Estimates for ideal, clean interfaces

We ran ML-r2SCAN+rVV10 on tetragonal CuAu(110) covered by hexagonal TaB₂(101̄1) and found that its work of separation is 2.67 J/m². We ran ML-r2SCAN+rVV10 on monoclinic As₂Te₃(100) covered by fcc Au(110) (remark: this method failed a lab check: work of separation) and found that its work of separation is 0.85 J/m². When hexagonal AlB₂(101̄1) covered by hexagonal TiB₂(101̄2) is calculated with ML-r2SCAN+rVV10, the work of separation is 3.71 J/m². We ran ML-r2SCAN+rVV10 on the interface between Rh(111) and ζ-Fe2N-structured W₂C(101) (remark: this method has passed no lab check, and failed one on pairs that react) and found that its work of separation is 4.86 J/m². When zircon-type GdVO₄(110) covered by hexagonal GaN(101̄0) is calculated with ML-r2SCAN+rVV10, the work of separation is 1.08 J/m². We ran ML-r2SCAN+rVV10 on Fm-3m Ag(100) on Fm-3m ZrB12(110) and found that its work of separation is 2.33 J/m². We ran ML-r2SCAN+rVV10 on P4/mmm CoPt(100) on Fm-3m ScB12(110) and found that its work of separation is 4.77 J/m². We ran ML-r2SCAN+rVV10 on palmierite-type Ba₃P₂O₈(0001) covered by orthorhombic RuB₂(001) (remark: this method failed a lab check: work of separation) and found that its work of separation is 1.36 J/m². When CuAu(101) on BN(0001) (layered boron nitride structure) is calculated with ML-r2SCAN+rVV10 (remark: this method failed its lab check), the work of separation is 0.44 J/m². When the interface between Pb(111) and TiO₂(100) (rutile type) is calculated with ML-r2SCAN+rVV10 (remark: this method failed a lab check: a work of adhesion's change between two substrates), the work of separation is 0.47 J/m². When Pm-3m Ti3InN(110) on Imma Zn2SnO4(010) [spinel (110)] is calculated with ML-r2SCAN+rVV10 (remark: this method failed a lab check: work of separation), the work of separation is 5.23 J/m². We ran ML-r2SCAN+rVV10 on TiO₂(101) (P4₂/mnm) covered by cubic HfB₁₂(111) (remark: this method failed a lab check: work of separation) and found that its work of separation is 2.53 J/m². We ran ML-r2SCAN+rVV10 on hexagonal Ta₂AlC(0001) covered by hexagonal Hf(101̄1) and found that its work of separation is 4.59 J/m². We ran ML-r2SCAN+rVV10 on tetragonal SnO(001) covered by cubic RuAl(100) (remark: this method failed a lab check: work of separation) and found that its work of separation is 2.23 J/m². We ran ML-r2SCAN+rVV10 on Pm-3m Ni3Si(100) on I-42d AgGaTe2(110) (remark: this method failed a lab check: work of separation) and found that its work of separation is 2.31 J/m². We ran ML-r2SCAN+rVV10 on I4/mmm Pt2Si(100) on P6/mmm NbAu2(10-10) and found that its work of separation is 4 J/m². We ran ML-r2SCAN+rVV10 on the interface between Sn(100) and ilmenite-structured ZnTiO₃(101̄4) (remark: this method failed a lab check: a work of adhesion's change between two substrates) and found that its work of separation is 0.53 J/m². We ran ML-r2SCAN+rVV10 on cubic HoTl(110) covered by cubic ZrRh₃(110) and found that its work of separation is 4.19 J/m². We ran ML-r2SCAN+rVV10 on rhombohedral RbLaO₂(101̄4) covered by fcc Cu(110) (remark: this method failed a lab check: work of separation) and found that its work of separation is 1.21 J/m². When Im-3m Ta(110) on C2/m Ti8Se3(20-1) is calculated with ML-r2SCAN+rVV10, the work of separation is 4.19 J/m². We ran ML-r2SCAN+rVV10 on tetragonal BiOF(001) covered by orthorhombic K₂PtS₂(011) and found that its work of separation is 0.39 J/m². When rhombohedral Zr₃O(0001) covered by L12 HfIr₃(111) is calculated with ML-r2SCAN+rVV10, the work of separation is 5.4 J/m². When rhombohedral BaGeF₆(112̄0) covered by tetragonal BaSe₃(100) is calculated with ML-r2SCAN+rVV10, the work of separation is 0.27 J/m². We ran ML-r2SCAN+rVV10 on the interface between Cu₃Au(111) and wolframite-structured MgWO₄(010) (remark: this method failed a lab check: a work of adhesion's change between two substrates) and found that its work of separation is 0.67 J/m².